WS₂ monolayer/a-Si₀.₉B₀.₁O₀.₇₈N₀.₇₈ interface by ML-r2SCAN with hybrid band edges (remark: a learned potential made the glass; this method failed a lab check) → ΔEc (insulator relative to the semiconductor) 2.21 eV
SrCa₂O₃ [P3̄m1, trigonal], Cl_O center by ML-HSE06 (remark: further charges may be stable) → acceptor ionization energy (-/0) 5.26 eV